{"formula": "amorphous Sb51Ge49 oxide", "xc": "ML-r²SCAN with HSE06's shift", "remark": "a learned potential made the glass; this method failed a lab check", "refractive index n at λ = 633 nm": 1.900}
{"formula": "amorphous B0.89Sn0.11O1.55", "xc": "ML-r²SCAN with HSE06's shift", "remark": "a learned potential made the glass; this method failed a lab check", "refractive index n at λ = 633 nm": 1.552}
{"formula": "amorphous aluminum boron silicon oxynitride (B/(Al+B+Si) = 0.31, Si/(Al+B+Si) = 0.25, N/(N+O) = 0.46)", "xc": "ML-r²SCAN with HSE06's shift", "remark": "a learned potential made the glass; this method failed a lab check", "refractive index n at λ = 633 nm": 1.785}
{"formula": "amorphous silicon boron lanthanum oxynitride (B/(Si+B+La) = 0.31, La/(Si+B+La) = 0.05, N/(N+O) = 0.78)", "xc": "ML-r²SCAN with HSE06's shift", "remark": "a learned potential made the glass; this method failed a lab check", "refractive index n at λ = 633 nm": 1.929}
{"formula": "amorphous Si67Zr25B8 oxynitride with 14% N", "xc": "ML-r²SCAN with HSE06's shift", "remark": "a learned potential made the glass; this method failed a lab check", "refractive index n at λ = 633 nm": 1.722}
{"formula": "amorphous Sr0.68Zn0.19Ca0.13O", "xc": "ML-r²SCAN with HSE06's shift", "remark": "a learned potential made the glass; this method failed a lab check", "refractive index n at λ = 633 nm": 1.906}
{"formula": "amorphous Zr49Y40Nb11 oxynitride with 30% N", "xc": "ML-r²SCAN with HSE06's shift", "remark": "a learned potential made the glass; this method failed a lab check", "refractive index n at λ = 633 nm": 2.346}
{"formula": "amorphous Al0.39Y0.39Sr0.22O1.39", "xc": "ML-r²SCAN with HSE06's shift", "remark": "a learned potential made the glass; this method failed a lab check", "refractive index n at λ = 633 nm": 1.818}
{"formula": "amorphous In43Sb33Mg24 oxide", "xc": "ML-r²SCAN with HSE06's shift", "remark": "a learned potential made the glass; this method failed a lab check", "refractive index n at λ = 633 nm": 2.008}
{"formula": "amorphous Hf53Zr31Si16 oxide", "xc": "ML-r²SCAN with HSE06's shift", "remark": "a learned potential made the glass; this method failed a lab check", "refractive index n at λ = 633 nm": 2.035}
{"formula": "amorphous Al83Ta7Si7Hf3 oxide", "xc": "ML-r²SCAN with HSE06's shift", "remark": "a learned potential made the glass; this method failed a lab check", "refractive index n at λ = 633 nm": 1.723}
{"formula": "amorphous Sr0.51Al0.25Sc0.14Mg0.1O1.2", "xc": "ML-r²SCAN with HSE06's shift", "remark": "a learned potential made the glass; this method failed a lab check", "refractive index n at λ = 633 nm": 1.797}
{"formula": "amorphous B0.64H0.26Ti0.1 (2.060 g/cc)", "xc": "ML-r²SCAN with HSE06's shift", "remark": "a learned potential made the glass; this method failed a lab check", "refractive index n at λ = 633 nm": 3.08}
{"formula": "amorphous W0.32Si0.26Ta0.24Ge0.18O2.44", "xc": "ML-r²SCAN with HSE06's shift", "remark": "a learned potential made the glass; this method failed a lab check", "refractive index n at λ = 633 nm": 1.784}
{"formula": "amorphous Si39Ti38La15Cr8 oxide", "xc": "ML-r²SCAN with HSE06's shift", "remark": "a learned potential made the glass; this method failed a lab check", "refractive index n at λ = 633 nm": 1.926}
{"formula": "amorphous Si0.47Hf0.27Al0.26O1.87", "xc": "ML-r²SCAN with HSE06's shift", "remark": "a learned potential made the glass; this method failed a lab check", "refractive index n at λ = 633 nm": 1.678}
{"formula": "amorphous C-Si-B (23 at.% Si and 16 at.% B, balance C, 2.455 g/cc)", "xc": "ML-r²SCAN with HSE06's shift", "remark": "a learned potential made the glass; this method failed a lab check", "refractive index n at λ = 633 nm": 2.94}
{"formula": "amorphous Zn65Se26Zr9 oxide", "xc": "ML-r²SCAN with HSE06's shift", "remark": "a learned potential made the glass; this method failed a lab check", "refractive index n at λ = 633 nm": 1.967}
{"formula": "amorphous tungsten yttrium oxynitride (Y/(W+Y) = 0.12, N/(N+O) = 0.35)", "xc": "ML-r²SCAN with HSE06's shift", "remark": "a learned potential made the glass; this method failed a lab check", "refractive index n at λ = 633 nm": 2.310}
{"formula": "amorphous Mo-C-Ir (30 at.% C and 10 at.% Ir, balance Mo, 2.160 g/cc)", "xc": "ML-r²SCAN with HSE06's shift", "remark": "a learned potential made the glass; this method failed a lab check", "refractive index n at λ = 633 nm": 2.606}
{"formula": "amorphous Zn0.71W0.18Ge0.11O1.47", "xc": "ML-r²SCAN with HSE06's shift", "remark": "a learned potential made the glass; this method failed a lab check", "refractive index n at λ = 633 nm": 1.972}
{"formula": "amorphous Si0.53Al0.3B0.17O1.77", "xc": "ML-r²SCAN with HSE06's shift", "remark": "a learned potential made the glass; this method failed a lab check", "refractive index n at λ = 633 nm": 1.503}
{"formula": "amorphous Bi54Nb46 oxide", "xc": "ML-r²SCAN with HSE06's shift", "remark": "a learned potential made the glass; this method failed a lab check", "refractive index n at λ = 633 nm": 2.300}
{"formula": "amorphous Sn0.67Te0.24In0.09O1.96", "xc": "ML-r²SCAN with HSE06's shift", "remark": "a learned potential made the glass; this method failed a lab check", "refractive index n at λ = 633 nm": 2.096}
{"formula": "amorphous Nb0.67Si0.29P0.04O2.35", "xc": "ML-r²SCAN with HSE06's shift", "remark": "a learned potential made the glass; this method failed a lab check", "refractive index n at λ = 633 nm": 1.908}
{"formula": "amorphous Ti0.62Sr0.38O1.62", "xc": "ML-r²SCAN with HSE06's shift", "remark": "a learned potential made the glass; this method failed a lab check", "refractive index n at λ = 633 nm": 2.062}
{"formula": "amorphous Zr0.76Pb0.24O1.76", "xc": "ML-r²SCAN with HSE06's shift", "remark": "a learned potential made the glass; this method failed a lab check", "refractive index n at λ = 633 nm": 2.235}
{"formula": "amorphous In63Ga27Sn10 oxide", "xc": "ML-r²SCAN with HSE06's shift", "remark": "a learned potential made the glass; this method failed a lab check", "refractive index n at λ = 633 nm": 2.074}
{"formula": "amorphous Ti0.51Ta0.32Al0.17O2.08", "xc": "ML-r²SCAN with HSE06's shift", "remark": "a learned potential made the glass; this method failed a lab check", "refractive index n at λ = 633 nm": 2.186}
{"formula": "amorphous Si0.38Zr0.27Ba0.25La0.1O1.7", "xc": "ML-r²SCAN with HSE06's shift", "remark": "a learned potential made the glass; this method failed a lab check", "refractive index n at λ = 633 nm": 1.807}
{"formula": "amorphous silicon-hydrogen (74 at.% Si and 26 at.% H, 2.019 g/cc)", "xc": "ML-r²SCAN with HSE06's shift", "remark": "a learned potential made the glass; this method failed a lab check", "refractive index n at λ = 633 nm": 3.65}
{"formula": "amorphous yttrium silicon zirconium oxynitride (Si/(Y+Si+Zr) = 0.41, Zr/(Y+Si+Zr) = 0.13, N/(N+O) = 0.38)", "xc": "ML-r²SCAN with HSE06's shift", "remark": "a learned potential made the glass; this method failed a lab check", "refractive index n at λ = 633 nm": 2.061}